BaLaO4B (No. 62), Ba/La site exchange, charge: 0 by ML-r2SCAN meta-GGA -> energy required to interchange two atoms on nearby lattice sites 1.20 eV
PtHf (No. 123), Hf/Pt site exchange, charge: 0 by ML-r2SCAN meta-GGA -> energy required to interchange two atoms on nearby lattice sites 2.82 eV
Bi4CuLa2 (No. 115), Bi/Cu site exchange, charge: 0 by ML-r2SCAN+rVV10 -> energy required to interchange two atoms on nearby lattice sites 2.30 eV
Sr2SeO (No. 166), O/Se site exchange, charge: 0 by ML-r2SCAN meta-GGA -> energy required to interchange two atoms on nearby lattice sites 2.58 eV
ordered Sn0.5Ge0.5P (No. 122), Ge/Sn site exchange, charge: 0 by ML-r2SCAN meta-GGA -> energy required to interchange two atoms on nearby lattice sites -0.01 eV
Fe2ScGeC (No. 63), Fe/Sc site exchange, charge: 0 by ML-r2SCAN meta-GGA -> energy required to interchange two atoms on nearby lattice sites 3.18 eV
Mo13Nb3 (No. 221), Mo/Nb site exchange, charge: 0 by ML-r2SCAN meta-GGA -> energy required to interchange two atoms on nearby lattice sites 0.10 eV
Sn3Ni2 (No. 64), Sn/Ni site exchange, charge: 0 by ML-r2SCAN meta-GGA -> energy required to interchange two atoms on nearby lattice sites 2.26 eV
Al8Mg4Lu (No. 139), Al/Mg site exchange, charge: 0 by ML-r2SCAN meta-GGA -> energy required to interchange two atoms on nearby lattice sites 0.30 eV
RbNaCdS2 (Cmc21), Na and Cd on each other's sites, charge: 0 by ML-r2SCAN meta-GGA -> energy required to interchange two atoms on nearby lattice sites 0.61 eV
Sc2RhP6 (Pbam), Rh and Sc on each other's sites, charge: 0 by ML-r2SCAN meta-GGA -> energy required to interchange two atoms on nearby lattice sites 2.41 eV
Pt3Sr2 (No. 64), Sr/Pt site exchange, charge: 0 by ML-r2SCAN meta-GGA -> energy required to interchange two atoms on nearby lattice sites 3.63 eV
LiCaAs3Se9 (I-4), Ca and Li on each other's sites, charge: 0 by ML-r2SCAN meta-GGA -> energy required to interchange two atoms on nearby lattice sites 0.72 eV
HgCa2N2 (No. 139), Hg/Ca site exchange, charge: 0 by ML-r2SCAN meta-GGA -> energy required to interchange two atoms on nearby lattice sites 3.57 eV
Sn5Pa15Ge9AsP7 (No. 47), Ge/Pa site exchange, charge: 0 by ML-r2SCAN meta-GGA -> energy required to interchange two atoms on nearby lattice sites 2.99 eV
Al12W (No. 204), Al/W site exchange, charge: 0 by ML-r2SCAN meta-GGA -> energy required to interchange two atoms on nearby lattice sites 1.89 eV